Estimates for ideal, clean interfaces

1. Ca₂Ta₂O₇ (100) (Fd3̄m)/Sr₃SiO (010) (Pnma) stack: estimated r²SCAN+rVV10 ideal work of separation (W_sep) 2.65 J/m²
2. GeO₂ (100) (P4₂/mnm)/InBr (010) (Cmcm) stack: estimated r²SCAN+rVV10 ideal work of separation (W_sep) 0.35 J/m²
3. Cs (100) (Im3̄m)/CaAg (001) (Cmcm) stack: estimated r²SCAN+rVV10 ideal work of separation (W_sep) 0.5 J/m²
4. Ta₂N (101̄0) (P3̄1m)/Ni₃Si (110) (Pm3̄m) stack: estimated r²SCAN+rVV10 ideal work of separation (W_sep) 4.36 J/m²